# Predictions of a model fitted to DFT for possibly hypothetical materials

Pt3Sn(111)/Ta2C(0001)
functional: ML-r2SCAN+rVV10
remark: this method failed a lab check
work of separation: 5.01 J/m²

SnP2 in Pbam, carbon at the phosphorus position
functional: ML-HSE
remark: further charges may be stable
transition level above valence band (0/-1): 0.58 eV